Y3V8Sn intermetallic (space group C2)
functional: ML-DFT (r2SCAN)
bulk modulus: 80 GPa

yttrium hafnium nitride Y4HfN5 (space group C2/m)
functional: ML-DFT (r2SCAN)
phonon-limited resistivity at 300 K: 20 μΩ cm